Machine-learning estimates, not calculations

With surrogate HSE06, we obtain for a complex of Cl substituting for O and a Ge_O substitution in α-quartz GeO2 (space group P3121) a charge-conserving binding energy for Cl_O(+1) + Ge_O(0) → Cl_O–Ge_O(+1) of 0.54 eV.